melt-quenched amorphous Pb0.59Ta0.41O1.61 / ML-r²SCAN (remark: a learned potential made the glass) / static dielectric constant ε0 22.0